Neural-network predictions for possibly hypothetical materials (not simulated directly):

We ran ML-r2SCANh on zinc germanate (Pbca) and found that its electronic permittivity is 3.44. When Ba2MgPd3O6 (Fmmm) is calculated with ML-DFT-r2SCAN, the electronic permittivity is 5.33. We ran ML-DFT-HSE06 on CsSb₂Br₇ (P1̄) and found that its electronic permittivity is 4.10. When Na₅AgGe₂S₇ (C2/c) is calculated with ML-DFT-r2SCAN, the electronic permittivity is 4.33. We ran ML-r2SCAN+U and HSE06 on Zr₃TiAl₆Cr₂O₂₀ (P2₁) and found that its electronic permittivity is 4.02. We ran ML-DFT-HSE06 on B₁₄H₂₄Cl₁₂MnN₈Nb₆ (Fm3̄m) and found that its electronic permittivity is 3.66. When rubidium bromate (Fmm2) is calculated with ML-DFT-r2SCAN, the electronic permittivity is 2.64. When RbHgBr₃ (P3₁21) is calculated with ML-DFT-HSE06, the electronic permittivity is 3.63. We ran ML-DFT-HSE06 on Zn7IrO4(O2)6 (P1) and found that its electronic permittivity is 5.28. When Dy₁₅Sc₁₂In₅Se₁₂S₃₆ (Ia3̄d) is calculated with ML-r2SCANh, the electronic permittivity is 6.50. We ran ML-DFT-r2SCAN on Ba₄FePaO₈ (I4) and found that its electronic permittivity by r2SCAN is 4.24. When smirnite (Bi₂O₂(TeO₃)) is calculated with ML-r2SCAN and r2SCAN+rVV10, the electronic permittivity is 5.17.